At the ML-HSE06 + SOC level, Hg0.1875Mg0.8125S/In0.625Al0.1875Ga0.1875As on InP(001) (remark: this method failed a lab check) shows an E$_{v}$(Hg$_{0.1875}$Mg$_{0.8125}$S) - E$_{v}$(In$_{0.625}$Al$_{0.1875}$Ga$_{0.1875}$As) of -1.63 eV.